A machine-learned model estimated all of the following values to approximate the stated functional; they are not calculations or measurements. Some random noise has been added.

ML-estimated HSE06 pairwise binding energy for a pair of adjacent defects in BAs comprising substitutional C on the As site and interstitial B (remark: all defects neutral): 3.7 eV.
The ML-estimated HSE06 data give the binding energy for rhombohedral LaAlO3 containing Sc at a site normally held by Al and the Be_Al substitutional defect as nearest neighbours (remark: all defects neutral) as 0.86 eV.
Question: For a pair of adjacent defects in zinc-blende CdTe comprising one O atom in an interstitial position and Mn at an interstitial site (remark: all defects neutral), what is the defect-pair binding energy in ML-estimated HSE06? Answer: 3.2 eV.
For the pairwise binding energy for a pair of adjacent defects in zinc-blende AlAs comprising Ni occupying one Al site and a vacancy on the Al sublattice (remark: all defects neutral), the ML-estimated HSE06 value is 0.5 eV.
Method: ML-estimated HSE06; property: defect-pair binding energy; structure: one Ni atom in place of a host Zr atom and the Ta_i defect in adjacent positions in the ZrO2 (P21/c) lattice (remark: all defects neutral); value: about 8.4 eV.
